Machine-learning estimates, not calculations

With surrogate r2SCAN+rVV10, we obtain for a LaOS(110) (Cmce)/SrMg2Bi2(10-11) (P-3m1) junction a work of separation of 0.9 J/m². Calculations on a Mg(10-10) (P6_3/mmc)/LaRh2(111) (Fd-3m) junction with surrogate r2SCAN+rVV10 yield a work of separation of 2.16 J/m². With surrogate r2SCAN+rVV10, we obtain for a PtSn2(111) (Fm-3m)/Pb(111) (Fm-3m) junction a work of separation of 1.09 J/m². With surrogate r2SCAN+rVV10, we obtain for a Ru2B3(10-12) (P6_3/mmc)/HfRu(100) (Pm-3m) junction a work of separation of 5.09 J/m². Calculations on P-3m1 Sb2Te(0001) on P63/mmc LiO(10-10) with surrogate r2SCAN+rVV10 (remark: this method failed a lab check: work of separation) yield a work of separation of 0.26 J/m². With surrogate r2SCAN+rVV10, we obtain for a Sr(0001) (P6_3/mmc)/MgAl2O4(111) (Fd-3m) junction (remark: this method failed a lab check: work of separation) a work of separation of 2.62 J/m². Calculations on R-3m RbHoSe2(0001) on P-3m1 Ag2BaS2(0001) with surrogate r2SCAN+rVV10 yield a work of separation of 0.67 J/m². Calculations on a NiSi(001) (Pnma)/TmAu(111) (Pm-3m) junction with surrogate r2SCAN+rVV10 yield a work of separation of 3.04 J/m². With surrogate r2SCAN+rVV10, we obtain for P6/mmm BaAg5(0001) on P63/mmc Ti2AlC(0001) a work of separation of 3.09 J/m². Calculations on a LaH2(111) (Fm-3m)/Co(100) (Fm-3m) junction with surrogate r2SCAN+rVV10 yield a work of separation of 2.54 J/m². With surrogate r2SCAN+rVV10, we obtain for a NaTmS2(10-14) (R-3m)/BN(0001) (P6_3/mmc) junction a work of separation of 0.29 J/m². Calculations on P4/nmm TaMoN(001) on Pm-3m SrTl(100) with surrogate r2SCAN+rVV10 yield a work of separation of 1.25 J/m². Calculations on an IrO2(100) (P4_2/mnm)/Si(110) (Fd-3m) junction with surrogate r2SCAN+rVV10 (remark: this method failed a lab check: work of separation) yield a work of separation of 4.09 J/m². With surrogate r2SCAN+rVV10, we obtain for a Pd(100) (Fm-3m)/FeAl6(111) (Cmcm) junction a work of separation of 4.66 J/m². Calculations on a LaCd(100) (Pm-3m)/NdCd(111) (Pm-3m) junction with surrogate r2SCAN+rVV10 yield a work of separation of 1.96 J/m². With surrogate r2SCAN+rVV10, we obtain for a PbTiO3(100) (P4mm)/RbHoSe2(11-20) (R-3m) junction a work of separation of 0.92 J/m². Calculations on P63/mmc Pt2Si3(10-10) on Fm-3m LaN(100) with surrogate r2SCAN+rVV10 (remark: this method failed a lab check: work of separation) yield a work of separation of 1.97 J/m². With surrogate r2SCAN+rVV10, we obtain for a Sr(0001) (P6_3/mmc)/HfMo2(110) (Fd-3m) junction a work of separation of 1.97 J/m². Calculations on an YSi(010) (Cmcm)/Y5Ge3(0001) (P6_3/mcm) junction with surrogate r2SCAN+rVV10 yield a work of separation of 1.88 J/m². With surrogate r2SCAN+rVV10, we obtain for a MoC(10-11) (P-6m2)/Ir2P(110) (Fm-3m) junction a work of separation of 4.18 J/m². With surrogate r2SCAN+rVV10, we obtain for a Co(111) (Fm-3m)/SrMg2As2(0001) (P-3m1) junction (remark: this method failed a lab check: work of separation) a work of separation of 1.45 J/m². Calculations on a Pt(111) (Fm-3m)/TiSi2(111) (Fddd) junction with surrogate r2SCAN+rVV10 yield a work of separation of 4.14 J/m². Calculations on a WC(10-10) (P-6m2)/NdHg(110) (Pm-3m) junction with surrogate r2SCAN+rVV10 yield a work of separation of 2.84 J/m². Calculations on the CoSi2(110) (fluorite type)/CuPd(110) interface with surrogate r2SCAN+rVV10 (remark: this method has passed no lab check, and failed one on pairs that react) yield a work of separation of 3.72 J/m². Calculations on the ThO2(111) (fluorite type)/Pt(001) interface with surrogate r2SCAN+rVV10 (remark: this method failed a lab check: a work of adhesion's change between two substrates) yield a work of separation of 1.49 J/m². With surrogate r2SCAN+rVV10, we obtain for a HgIn(01-12) (R-3m)/NaHF2(11-20) (R-3m) junction (remark: this method failed a lab check: work of separation) a work of separation of 0.32 J/m². With surrogate r2SCAN+rVV10, we obtain for a Sr3BiN(100) (Pm-3m)/Zr3GeO8(001) (I-42m) junction a work of separation of 1.92 J/m². Calculations on a TaO2(110) (P4_2/mnm)/ZrIr3(100) (Pm-3m) junction with surrogate r2SCAN+rVV10 yield a work of separation of 2.47 J/m². Calculations on Fm-3m KF(100) on I-42m NiSi3P4(100) with surrogate r2SCAN+rVV10 yield a work of separation of 0.21 J/m². Calculations on a PmPo(100) (Fm-3m)/Hf(0001) (P6_3/mmc) junction with surrogate r2SCAN+rVV10 yield a work of separation of 2.08 J/m². With surrogate r2SCAN+rVV10, we obtain for the TaB(111) (CrB type)/Li(110) interface (remark: this method has passed no lab check, and failed one on pairs that react) a work of separation of 2.28 J/m². With surrogate r2SCAN+rVV10, we obtain for Imm2 Cu2SnTe3(010) on P63/mmc Zr(10-11) a work of separation of 2.42 J/m².